Output of a DFT surrogate (not simulated directly):

When BaCr<sub>3</sub>HfLa<sub>3</sub>O<sub>12</sub> (space group Pmmm) is calculated with ML-HSE06, the estimated energy band gap is 3.90 eV. We ran an ML model of a dielectric-dependent hybrid+SOC on the junction between PbGe<sub>0.75</sub>Hf<sub>0.25</sub>O<sub>3</sub> and BiGaO<sub>3</sub> (substrate: LSAT(001)) (remark: this method failed a lab check) and found that its CBO (BiGaO<sub>3</sub> relative to PbHf<sub>0.25</sub>Ge<sub>0.75</sub>O<sub>3</sub>) is 0.32 eV. We ran ML-r2SCAN+U on the (0001) facet of magnesium titanium oxide (MgTiO<sub>3</sub>) (space group R-3) and found that its valence band maximum below the vacuum level is 6.08 eV. We ran ML-r2SCAN on As<sub>2</sub>C<sub>4</sub>Co<sub>4</sub>V<sub>2</sub>Y (space group R-3m) and found that its ω<sub>p</sub> is 2.45 eV. We ran ML-r2SCAN+rVV10 on Sn4Au3 (space group R-3m) and found that its ω<sub>p</sub> is 6.67 eV. We ran ML-r2SCAN on the nickel–samarium anti-site defect pair in samarium nickelate (space group R-3c) (charge: 0) and found that its ΔE for site exchange of a nearby atom pair is 4.49 eV. When AgRuZn (space group Imma) is calculated with ML-r2SCAN, the ω<sub>p</sub> is 4.93 eV. We ran ML-r2SCAN with HSE06 band edges on an O vacancy defect in O<sub>4</sub>SiSr<sub>2</sub> (space group Pnma) (in the growth that favours it most) (remark: further charges may be stable) and found that its midgap formation energy is 0.64 eV.